Surrogate-model predictions for possibly hypothetical materials (not first-principles results)

1L molybdenum diselenide in contact with zirconium silicon selenide / ML-r²SCAN+rVV10 with HSE06 band edges (remark: this method failed a lab check) / electron injection barrier: 1.19 eV
monolayer phosphorene on CoSi2(111) / ML-r²SCAN+rVV10 with HSE06 band edges (remark: this method failed a lab check) / electron injection barrier: 0.56 eV
1L bismuth selenide in contact with rhodium(110) / ML-r²SCAN+rVV10 with HSE06 band edges (remark: this method failed a lab check) / electron injection barrier: -0.49 eV
1L molybdenum diselenide in contact with purple plague (111) / ML-r²SCAN+rVV10 with HSE06 band edges (remark: this method failed a lab check) / electron injection barrier: 0.64 eV
monolayer ZrNCl on Cd(0001) / ML-r²SCAN+rVV10 with HSE06 band edges (remark: this method failed a lab check) / electron injection barrier: 0.12 eV
monolayer PtS2 on VTe2 / ML-r²SCAN+rVV10 with HSE06 band edges (remark: this method failed a lab check) / electron injection barrier: 0.74 eV
1L molybdenum diselenide in contact with HfSiS / ML-r²SCAN+rVV10 with HSE06 band edges (remark: this method failed a lab check) / electron injection barrier: 0.98 eV
1L bismuth oxyiodide in contact with zirconium silicon selenide / ML-r²SCAN+rVV10 with HSE06 band edges (remark: this method failed a lab check) / electron injection barrier: 0.11 eV
1L zirconium nitride chloride in contact with iron(110) / ML-r²SCAN+rVV10 with HSE06 band edges (remark: this method failed a lab check) / electron injection barrier: 0.07 eV
1L MoSSe (Se side down) in contact with tantalum carbide (100) / ML-r²SCAN+rVV10 with HSE06 band edges (remark: this method failed a lab check) / electron injection barrier: 0.38 eV
1L titanium trisulfide in contact with ruthenium(11-20) / ML-r²SCAN+rVV10 with HSE06 band edges (remark: this method failed a lab check) / electron injection barrier: 0.08 eV
1L molybdenum disulfide in contact with ruthenium(10-10) / ML-r²SCAN+rVV10 with HSE06 band edges (remark: this method failed a lab check) / electron injection barrier: 0.83 eV